A fitted model's guesses for real and hypothetical materials.

According to ML-r2SCAN+rVV10, SbGa2YBr6 (space group #146) has a hole mass of 2.2 m_e.
At the ML-r2SCAN with HSE06 band edges level, interstitial La in LaB3O6 (space group Ibam) (remark: further charges may be stable) shows a transition level above valence band (+1/0) of 5.0 eV.